Estimated by a model fitted to DFT

monoclinic hafnium dioxide, complex of a Cu interstitial and Ti replacing Hf (Cuᵢ–Ti_{Hf}) by ML-estimated hybrid DFT (HSE06) (remark: shallow levels aren't counted) -> transition level above valence band (0/-1) 4.95 eV